Values estimated by a neural network

CaScZnCrO$_{6}$ [P2$_{1}$/c]
functional: ML-r2SCAN+U
electron density of states mass: 2.63 m_e

Na$_{3}$Ti$_{2}$Ag$_{6}$BRu [Immm]
functional: ML-r²SCAN
highest plasma frequency: 3.59 eV